Machine-learning estimates, not calculations

HfO2 (Pca21), N migration by the interstitial mechanism, polar orthorhombic, charge -1 / estimated r2SCAN / migration barrier: 0.86 eV